Approximate values: calculated results with some random noise added.

Entry for a Σ11(113) grain boundary in iridium with phosphorus replacing the host atom at the small-volume site: approximate r2SCAN (Ansatz, on a learned potential's structure, mesh ang: 24, spin orbit: True) segregation energy per defect = about -1.64 eV.
According to approximate HSE, the solute energy difference (germanium interior minus silicon interior) for Se substituting for Ge or Si at the Ge/Si(001) heterointerface (2D concentration of 1.69×10¹⁴ atoms per cm²) equals about 0.05 eV.
The energy for Ge-site substitution in the second atomic layer of Ge with respect to the main interfacial site that approximate HSE assigns to Pb substituting for Ge or Si at the Ge/Si(001) heterointerface (2D concentration of 1.69×10¹⁴ atoms per cm²) is about 0.02 eV.
If approximate r2SCAN (VASP, relaxed, force limit: 0.01) is used for substitutional Ga on Si site 1 (2 Ge and 2 Si neighbors) in layer 2 of the a-Ti0.33(Si,Ge)0.67/Si0.5Ge0.5 interface (sample 2), the resulting segregation energy with respect to a bulk site is about 0.00 eV.
The approximate HSE number for the complex binding energy for neutral pair from neutral constituents (> 0 is attractive) of Al on Sc's site next to Al on Sc's site in cubic Sc2O3 (Ia-3) is -0.06 eV.
We consider rhombohedral Bi3Se4(0001) grown on hexagonal Ho(0001), for which the approximate r2SCAN+rVV10 ideal work of separation (W_sep) is about 3.01 J/m².
Approximate r2SCAN+rVV10 with HSE06 band edges predicts the valence band lineup (GeO2 measured from FeP2) for P3121 GeO2(10-10) on Pnnm FeP2(001) to be about -2.47 eV.
The conduction band lineup (SrP measured from BAs) for the hexagonal SrP(10-10)/cubic BAs(110) interface, according to approximate r2SCAN+rVV10 with HSE06 band edges, is about -1.17 eV.
We report the approximate r²SCAN Gibbs free energy of grain boundary segregation for Nb in Ag at 450 K as 0.06 eV.
Method: approximate r2SCAN (VASP, unrelaxed, k points: 3); property: segregation energy with respect to a bulk site; structure: a-Ti0.50Si0.50/Si (wide contact sample 3, dopant: Al_Si, plane 5, site 3, NN: 4 Si); value: -0.86 eV.
The short answer is that the approximate HSE transition level ε(+1/-1) measured down from the CBM for the Si-O pair (Si(Y)–O(i)) in cubic Y2O3 is about 3.22 eV.
If approximate HSE is used for the F-F pair (F(O)–F(O)) in hexagonal GeO2, the resulting transition level ε(0/-2) measured from the VBM is 5.36 eV.
Approximate HSE predicts the migration barrier in all three dimensions for Mg(i) migration in zinc-blende InP (doubly positive) to be about 0.5 eV.
At the approximate r²SCAN level, the impurity energy at the interface relative to the Ge interior for Pb in place of Ge or Si at the interface of Ge on Si(001) (0.84×10¹⁴ per cm²) is 0.02 eV.
Going by approximate HSE06 with spin–orbit coupling, the valence band lineup (In0.8125Ga0.1875As measured from In0.9375Al0.0625As) for In0.8125Ga0.1875As/In0.9375Al0.0625As on InAs0.9375Sb0.0625(001) should be -0.16 eV.
